Machine-learning estimates for real and hypothetical materials (not calculations):

| compound | symmetry | system | functional | remark | result |
|---|---|---|---|---|---|
| YCo2Al | Pmma | - | ML-r²SCAN | - | estimated energy band gap 0.00 eV |
| PbSSr₂Te₃Zn | Cm | (001) facet | ML-r2SCAN+rVV10 | - | surface energy γ 0.46 J/m² |
| cubic LaTe(100) on top of orthorhombic KCuO₂(010) | - | - | ML-r2SCAN+rVV10 with HSE06 band edges | this method failed a lab check | n-SBH 0.75 eV |
| GaN₃Sc₂ | R3m | magnesium atom occupying a scandium lattice site | ML-r2SCAN with HSE06 band edges | further charges may be stable | (0/-) thermodynamic transition level above the valence band edge 0.10 eV |
| a-Zn₀.₈W₀.₁Si₀.₁O₁.₃ | - | - | ML-r²SCAN | a learned potential made the glass | total dielectric constant (electronic + ionic) 12.5 |
| F₂O₄Sm₂Sn | Pnma | - | ML-r²SCAN | - | κL (avg., isotopically pure, 300 K, r2SCAN-BTE) 3.6 W/m·K |
| cubic Au(111)/cubic GaAs(110) | - | - | ML-r2SCAN+rVV10 | this method failed a lab check | work of interfacial separation 1.21 J/m² |
| Ba₃K₂NaSb₄ | R3 | - | ML-r2SCAN and r2SCAN+rVV10 | - | static dielectric constant 14.2 |
| CuGeMg | F-43m | - | ML-r²SCAN | without LO-TO splitting | highest Γ-point phonon frequency 252 1/cm |
| 4H-SiC with an a-In₀.₇Tb₀.₃O₁.₅ overlayer | - | - | ML-r2SCAN with hybrid band edges | a learned potential made the glass; this method failed a lab check; 4f levels left out | conduction band offset (barrier for electrons) -1.85 eV |
| a-Ge₂₄S₂₁Se₅₅ | - | - | ML-r2SCAN with HSE06's shift | a learned potential made the glass; this method failed a lab check | estimated optical band gap (Tauc) 1.90 eV |
| InSiS3 | C2/m | Sn on S's site | ML-r2SCAN+rVV10 with HSE06 band edges | further charges may be stable | (0/-) thermodynamic transition level above the valence band edge 1.33 eV |
| interface of PbTi₀.₂₅Zr₀.₇₅O₃ with Sr₀.₅Pb₀.₅Hf₀.₇₅Ti₀.₂₅O₃, (001) orientation, at the in-plane lattice constant of Sr₀.₅Pb₀.₅Zr₀.₅Ti₀.₅O₃ | - | - | an ML model of a dielectric-dependent hybrid + spin-orbit coupling | this method failed a lab check | hole barrier from PbZr₀.₇₅Ti₀.₂₅O₃ into Sr₀.₅Pb₀.₅Hf₀.₇₅Ti₀.₂₅O₃ 0.03 eV |
| K₈Pr₆S₁₂Se₃ | P2 | - | ML-HSE | 4f levels left out | estimated energy band gap 1.56 eV |
| amorphous Si65Zr20Ba15 oxide | - | - | ML-r2SCAN+rVV10 | a learned potential made the glass | formation energy -3.18 eV per atom |
| AsCu₂La₅ | Fd-3m | - | ML-r²SCAN | - | electron-phonon resistivity at 300 K 238 μΩ·cm |